Estimates from a network trained on simulations for possibly hypothetical materials (not simulated directly):

1. RuAl(110)/Si3N4(10−10) (α-silicon nitride structure) interface: ML-r2SCAN+rVV10 with HSE06 band edges electron barrier 3.95 eV